At the ML-r²SCAN+rVV10 with HSE06 band edges level, a CuZn(110)/La2SiO5(−101) stack shows an n-type Schottky barrier of 2.8 eV.

At the ML-r2SCAN level, the interchange of one Ge atom and one Si atom in ordered HfGe0.25Si0.75 [#11] (charge: 0) shows a site-exchange energy for two neighboring atoms of 0.0 eV.

At the ML-r2SCAN level, KV4Te2AuO16 [#15] shows a high-frequency dielectric constant of 4.2.

At the ML-r²SCAN+rVV10 level, KCoAsRhSe5 [#2] shows an effective mass of electrons of 0.9 m_e.

At the ML-r²SCAN+U level, the potassium manganese vanadium fluoride K5MnV4F18 [#225] shows a formation enthalpy of -3.2 eV per atom.

According to ML-r2SCAN, ThZrN2Te [#11] has an effective mass of electrons of 1.0 m_e.

According to ML-r²SCAN with hybrid band edges, a film of amorphous Sn0.3Si0.7O2 on GaAs (remark: a learned potential made the glass; this method failed a lab check) has a conduction band offset (Si0.7Sn0.3O2 relative to GaAs) of 1.3 eV.

According to ML-r2SCAN, ordered Sr0.5Ca0.5PdAg2 [#55] has a compression modulus of 69 GPa.

At the ML-r²SCAN with hybrid band edges level, amorphous Al0.7Gd0.3O1.5 on monolayer WS2 (remark: a learned potential made the glass; this method failed a lab check) shows a conduction band offset (Al0.7Gd0.3O1.5 relative to WS2) of 2.4 eV.

According to ML-r²SCAN with HSE06's shift, a-Al0.55B0.26Si0.19O1.06N0.35 (remark: a learned potential made the glass; this method failed a lab check) has an estimated Eg (Tauc) of 5.5 eV.

According to ML-r²SCAN+rVV10, amorphous Ta67Fe33 oxide (remark: a learned potential made the glass) has an E of 90 GPa.

At the ML-r2SCAN level, Na2Mg4CdP4 [C2/m] shows a formation enthalpy of -0.7 eV per atom.

According to ML-DD-RSH-CAM, O vacancy in C10H7N5O2 [Cc] (remark: further charges may be stable) has a (0/+1) defect level above the top of the valence band of 0.8 eV.

At the ML-r2SCAN level, CuSb3(PSe4)6 [#146] shows a hole eff. mass of 4 m_e.

At the ML-r²SCAN+D4 level, the (101) face of nickel zinc selenide Ni5ZnSe [#123] shows a work function φ of 4.5 eV.

According to an ML model of a dielectric-dependent hybrid + SOC, β-AlIn0.5Ga0.5O3/β-Al0.5In0.25Ga1.25O3 on β-Al1.25In0.25Ga0.5O3(001) (remark: this method failed a lab check) has a conduction band offset (β-Al0.5In0.25Ga1.25O3 relative to β-AlIn0.5Ga0.5O3) of 0.1 eV.

At the ML-r2SCAN level, Na6O(SO4)2 [Fm-3m] (remark: without LO-TO splitting) shows a highest-frequency Γ mode without LO–TO splitting of 1151 1/cm.

At the ML-r²SCAN+rVV10 level, the zinc yttrium selenide ZnY2Se4 [#62] shows a compression modulus of 60 GPa.

At the ML-r2SCAN level, praseodymium(III) arsenate [#141] shows a formation enthalpy of -2.6 eV per atom.

According to ML-r²SCAN+rVV10, RbCu(OH)4 [#12] has an estimated band-gap energy of 1.6 eV.

At the ML model of the study of a defect (r²SCAN, against HSE06's band edges) level, the hydrogen interstitial (H_i) in CoGeOS [#14] (remark: further charges may be stable) shows an E_f(defect) at EF = (EV + EC)/2 for the most favorable chemical potentials of 1.3 eV.

According to ML-r2SCAN, GePdAuIn [#14] has a shear modulus of elasticity of 27 GPa.

At the ML-r²SCAN+rVV10 level, MgGe2P2 [#16] shows an estimated band-gap energy of 0.9 eV.

According to ML-r2SCAN, In2GeS4 [#227] has an estimated band-gap energy of 0.6 eV.

At the ML-r²SCAN+rVV10 level, amorphous Sn5Te64Se31 (remark: a learned potential made the glass) shows a volumetric mass density of 5.4 g/cc.

At the ML-r²SCAN+rVV10 with HSE06 band edges level, a W(110)/SrHfO3(001) stack shows an n-type Schottky barrier of 1.5 eV.

At the ML-r2SCAN level, a neutral S vacancy in MoP2S [P-1] (S-rich) shows a defect formation enthalpy ΔHf of 2.7 eV.

According to ML-r2SCAN, a BiTa/amorphous ZrO2 stack (remark: a learned potential made the glass; this method failed a lab check) has an effective metal work function of 4.3 eV.

At the ML model of the study of a defect (r²SCAN, against HSE06's band edges, with one trapped carrier's self-interaction removed) level, N on O's site in CaSO3 [P63] (remark: further charges may be stable) shows an E_f(defect) at EF = (EV + EC)/2 for the most favorable chemical potentials of 2.0 eV.

According to ML-r²SCAN+rVV10, BL FeMnTe4 (remark: this method failed a lab check) has a reversible work of separation per unit interface area of 0.42 J m-2.

According to ML-r²SCAN+rVV10, Be2SnGe2F2Te [#115] has a compression modulus of 60 GPa.

According to ML-r²SCAN with HSE06 band edges, ZrPt3 on Ge(111) (remark: this method failed a lab check) has an n-type Schottky barrier of 0.6 eV.